Properties predicted by machine learning for possibly hypothetical materials:

When Y2ScSbO7 [Imma] is calculated with ML-r²SCAN, the average phonon wavenumber is 357 1/cm.

When Sr2Rh5Sb4 [Fmmm] is calculated with ML-r²SCAN, the hyperbolic window width is 0.000 eV.

When cubic scandium rhodium carbide Sc2Rh6C [Fm-3m, no. 225] is calculated with ML-r²SCAN, the electronic DOS g(E_F) is 0.595 per eV per atom.

We ran ML-r²SCAN on Ta11CoSi4 [P-1] and found that its saturation magnetization is 0.010 T.

When cubic molybdenum titanium nitride Mo3Ti2N [P4_132, no. 213] is calculated with ML-r²SCAN, the position of the lowest plasmon resonance is 14.4 eV.

When orthorhombic strontium lanthanum bismuth selenide Sr2La4Bi9Se [Cmmm, no. 65] is calculated with ML-r²SCAN, the vibrational free energy F_vib at T = 50 K is 12.7 meV per atom.

When tetragonal Ba2Ga7Al intermetallic [P-4m2, no. 115] is calculated with ML-r²SCAN, the Poisson ratio is 0.230.

We ran ML-r²SCAN on orthorhombic AgCd2 intermetallic [Cmcm, no. 63] and found that its daylight transmission at 10 nm thickness is 18.6 %.

When AgInF6 [R-3] is calculated with ML-r²SCAN+rVV10, the magnetic moment is 0.000 μB per atom.

When orthorhombic actinium indium sulfide AcInS3 [Cmc2_1, no. 36] is calculated with ML-r²SCAN+rVV10 and r²SCAN, the averaged LO-phonon energy E_LO is 30.9 meV.

When hexagonal F2Zn3P [P6_3/mmc, no. 194] is calculated with ML-r²SCAN, the lowest principal unscreened plasma frequency is 1.38 eV.

We ran ML-r²SCAN on hexagonal NdPdPb intermetallic [P6_3mc, no. 186] and found that its incompressibility K is 79 GPa.